a monoclinic BiPtTiO6(010) slab [P21/c] was studied in ML-r2SCAN meta-GGA, where its electron work function equals 6.25 eV.
Within ML-r2SCAN meta-GGA, a tetragonal Mg6Sn5H5Pd9(102) slab [P42/mcm] is found to have an electron work function of 4.11 eV.